Values estimated by a neural network (not calculations)

Within ML-r2SCAN, a-W–Ni–P (48 at.% W, 35 at.% Ni and 17 at.% P) (remark: a learned potential made the glass; the modulus is about 15% above a fully relaxed glass's) is found to have a Young's modulus of elasticity of 196 GPa. Within ML-r2SCAN on a learned potential's paths, B diffusion via vacancies in CoB4 (Pnnm) (path: the easiest) is found to have a diffusion energy barrier of 1.0 eV. Within ML-HSE06 on a learned potential's paths, F diffusion via vacancies in HgF2 (I4_1/amd) (ion charge: -1, path: the easiest) is found to have a diffusion energy barrier of 0.2 eV. Within ML-r2SCAN+U, MgNiSb3O8 (R-3m) is found to have an estimated band-gap energy of 0.5 eV. lead hafnate/sodium niobate, (001) orientation, at the in-plane lattice constant of Ba0.5Ca0.5SnO3 was studied in an ML model of a dielectric-dependent hybrid + spin-orbit coupling (remark: this method failed a lab check), where its barrier height for holes going from PbHfO3 to NaNbO3 equals 0.6 eV. The (20-1) surface of C7H10N2O6 (C2/c) (from the bulk band edges) was studied in ML-HSE06, where its ionization potential equals 7.2 eV. Within ML-r2SCAN+rVV10, amorphous P94O6 at 2.358 g/cm³ (remark: a learned potential made the glass) is found to have a formation energy of 0.0 eV/atom. C7H7BBr2O4 (P-1) was studied in ML-r2SCAN+rVV10, where its electron effective mass m* equals 5 m_e. Within ML-r2SCAN, Tb2ThS5 (Pnma) is found to have an electron effective mass m* of 0.7 m_e. Within ML-r2SCAN, the ZrNbTc2(111) surface (Fm-3m) is found to have a γ_surf of 2.9 J/m^2. Within ML-r2SCAN, the Ba2NiH4(101) surface (Pnma) (from the bulk band edges) is found to have an ionization potential of 2.3 eV. Rb3CoCl5 (I4/mcm) was studied in ML-HSE06, where its estimated band-gap energy equals 4.7 eV. Within ML-r2SCAN, the Ta3Co8Al(20-21) surface (P3m1) is found to have a γ_surf of 2.7 J/m^2. SnTaO3N (Cm) was studied in ML-r2SCAN, where its shear modulus μ equals 81 GPa. Within ML-r2SCAN+rVV10 with HSE06 band edges, monolayer WSe2 on In(101) (remark: this method failed a lab check) is found to have an n-type barrier height of 0.5 eV. Within ML-r2SCAN, Ca3Mg25Pd13Pt4 (P3m1) is found to have an estimated band-gap energy of 0.0 eV. the CaVO3(30-34) surface (P6_322) (from the bulk band edges) was studied in ML-HSE06, where its ionization potential equals 5.8 eV. The (001) surface of Li2MgGeTe4 (I-42m) (from the bulk band edges) was studied in ML-HSE06, where its ionization potential equals 5.1 eV. Mg3Al3Ir (Fd-3m) was studied in ML-PBEsol, where its room-temperature resistivity equals 38 μΩ·cm. Within ML-r2SCAN+rVV10, C14H8Cu2N6Se (C2/c) is found to have an electron effective mass m* of 4 m_e. NaMnSnO4 (Imma) was studied in ML-r2SCAN+U, where its shear modulus μ equals 47 GPa. AgZrPd2 (Cmcm) was studied in ML-r2SCAN, where its ΔE_f equals -0.5 eV/atom. Within ML-r2SCAN, non-crystalline lutetium scandium oxide (Sc/(Lu+Sc) = 0.34) (remark: a learned potential made the glass) is found to have a static dielectric constant ε_0 of 17. Within ML-r2SCAN+U, Sr3Zr2NbV10O33 (P2_1) (T/K = 300) is found to have a κ_L (isotopically pure) of 1.2 W/(m·K).